| compound | theory | result |
|---|---|---|
| film of KF(100) (Fm-3m) on Ba2OTe(001) (P4/nmm) | ML-r2SCAN+rVV10 with HSE06 band edges | VBM of KF relative to Ba2OTe -4.56 eV |
| P-3m1 HfSe2(0001) on P42/mcm AgTaF6(102) | ML-r2SCAN+rVV10 with HSE06 band edges | VBM of HfSe2 relative to AgTaF6 1.93 eV |
| P-3m1 BaMg2Sb2(0001) on Fmmm Rb2P3(001) | ML-r2SCAN+rVV10 with HSE06 band edges | VBM of BaMg2Sb2 relative to Rb2P3 -0.74 eV |
| film of Mg2Sn(111) (Fm-3m) on YTaO4(001) (P2/c) | ML-r2SCAN+rVV10 with HSE06 band edges | VBM of Mg2Sn relative to YTaO4 5.38 eV |
| film of Mg2SiO4(101) (Pnma) on TiO2(100) (P4_2/mnm) | ML-r2SCAN+rVV10 with HSE06 band edges | VBM of Mg2SiO4 relative to TiO2 -0.31 eV |
| film of Y2GeO5(10-1) (C2/c) on MgSe2(100) (Pa-3) | ML-r2SCAN+rVV10 with HSE06 band edges | VBM of Y2GeO5 relative to MgSe2 -2.82 eV |
| film of IrP3(110) (Im-3) on CdS(100) (F-43m) | ML-r2SCAN+rVV10 with HSE06 band edges | VBM of IrP3 relative to CdS 2.05 eV |
| film of RbO(001) (Immm) on SrMg2Sb2(0001) (P-3m1) | ML-r2SCAN+rVV10 with HSE06 band edges | VBM of RbO relative to SrMg2Sb2 0.53 eV |
| Pm-3m CsPbCl3(110) on P-4m2 InGaAs2(100) [zincblende (110)] | ML-r2SCAN+rVV10 with HSE06 band edges | VBM of CsPbCl3 relative to InGaAs2 -0.84 eV |
| film of AgGaTe2(110) (I-42d) on Cu2SnS3(010) (Cc) | ML-r2SCAN+rVV10 with HSE06 band edges | VBM of AgGaTe2 relative to Cu2SnS3 0.03 eV |
| film of SiO2(01-11) (P3_221) on LaNbO4(22-1) (C2/c) | ML-r2SCAN+rVV10 with HSE06 band edges | VBM of SiO2 relative to LaNbO4 -0.89 eV |
| film of SnTe(100) (Fm-3m) on KF(100) (Fm-3m) | ML-r2SCAN+rVV10 with HSE06 band edges | VBM of SnTe relative to KF 4.55 eV |